Machine-learning estimates, not calculations

compound; symmetry; case; functional; result
HfZrO4; Pc; bromine in place of one oxygen atom next to the hafnium vacancy, an ordered alloy; ML-HSE06; binding energy evaluated at the host's own trapped hole's level 1.95 eV
α-Al2O3; -; Ge on Al's site next to Se on O's site; ML-HSE06; binding energy (attraction positive) for Ge_Al(-2) + Se_O(0) → Ge_Al–Se_O(-2) 0.87 eV
monoclinic ZrO2; P21/c; Be on the Zr site paired with an O atom at an interstitial site; ML-HSE06; binding energy with pair and constituents neutral 1.8 eV
wurtzite AlN; -; La on the Al sublattice with the Ca_Al substitutional defect as its nearest neighbour; estimated HSE06; binding energy of the complex formed via Ca_Al(0) + La_Al(0) → Ca_Al–La_Al(0) 0.2 eV
4H-SiC; -; complex of the Se_Si substitutional defect and O occupying one C site at nearest-neighbour separation; estimated HSE06; neutral binding energy 2.44 eV
diamond-cubic Ge; Fd-3m; Ca_Ge-Zn_Ge complex; surrogate HSE06; binding energy of the neutral pair 1.14 eV
Cu2O; Pn-3m; single H interstitial immediately neighbouring one W atom in place of a host Cu atom; ML-HSE06; binding energy (positive if they attract) (between neutral defects) 1.11 eV
α-SnO; P4/nmm; nearest-neighbor pair of interstitial lithium and a potassium atom occupying a tin site; estimated HSE06; binding energy with the Fermi level at mid-gap 0.37 eV
hexagonal La2O3; P-3m1; nearest-neighbour pair of interstitial C and the O monovacancy; estimated HSE06; binding energy of the 0 complex 2.33 eV
diamond cubic elemental silicon; Fd-3m; Bi substitutional paired with vanadium in an interstitial position; ML-estimated HSE; binding energy (positive if they attract) (Bi_Si(+1) + vanadium_i(0) → Bi_Si–vanadium_i(+1)) 0.25 eV
wurtzite BeO; -; Cl_O-H_i complex; surrogate HSE06; pair binding energy at total charge -2 0.11 eV
monoclinic HfO2; -; Nb_Hf-Cu_i complex; estimated HSE06; binding energy of the pair in charge state +3 -0.32 eV
cubic boron nitride; -; vanadium in an interstitial position complexed with C on the B site; ML-estimated HSE06; pair binding energy for (C_{B}–vanadium_{i})^2- formed from C_{B}^- + vanadium_{i}^- (positive means attraction) 2.77 eV
zinc-blende ZnTe; -; Na atom occupying a Zn site paired with a vacant Zn site; ML-estimated HSE06; association energy for Na_Zn(-1) + v_Zn(0) → Na_Zn–v_Zn(-1) 0.47 eV
zinc-blende GaAs; -; N-on-As substitution and P on the Ga sublattice on neighbouring sites; ML-predicted HSE06; binding energy (positive if they attract) (N_As(0) + P_Ga(+1) → N_As–P_Ga(+1)) 0.3 eV
zinc-blende InP; -; B on In's site next to S on P's site; surrogate HSE06; neutral binding energy -0.06 eV